Estimated by a model fitted to DFT

formula  method  remark  work of separation [J/m²]
dizirconium silicide (101)/YCu$_{5}$(10$\bar{1}$0) stack  ML-r2SCAN+rVV10  -  2.97
dimolybdenum carbide (101)/tetragonal hafnium oxide (101) stack  ML-r2SCAN+rVV10  this method failed a lab check: work of separation  1.96
YPt$_{2}$(100)/silicon ditelluride (0001) stack  ML-r2SCAN+rVV10  -  2.09
lead telluride (100)/lithium antimonide (100) stack  ML-r2SCAN+rVV10  -  0.99
silver subfluoride (10$\bar{1}$0)/yttrium fluoride (010) stack  ML-r2SCAN+rVV10  this method failed a lab check: work of separation  0.61
P4/mmm MnPt(110) on P4/mbm Hf3Ge2(110)  ML-r2SCAN+rVV10  -  3.9
nickel monoaluminide (110)/barium hydride iodide (001) stack  ML-r2SCAN+rVV10  this method failed a lab check: work of separation  0.26
nickel carbide (10$\bar{1}$4)/copper gallium diselenide (110) stack  ML-r2SCAN+rVV10  this method failed a lab check: work of separation  2.35
barium tungstate (001)/neodymium oxybromide (001) stack  ML-r2SCAN+rVV10  -  0.55
interface between scandium(0001) and orthorhombic perovskite-structured sodium tantalate (001)  ML-r2SCAN+rVV10  this method failed a lab check: a work of adhesion's change between two substrates  2.49
interface between ruthenium aluminide (110) and thortveitite-structured yttrium disilicate (111)  ML-r2SCAN+rVV10  this method failed a lab check: a work of adhesion's change between two substrates  1.02
interface between cerium(111) and rhombohedral perovskite-structured lanthanum aluminate (10$\bar{1}$4)  ML-r2SCAN+rVV10  this method failed a lab check: a work of adhesion's change between two substrates  1.94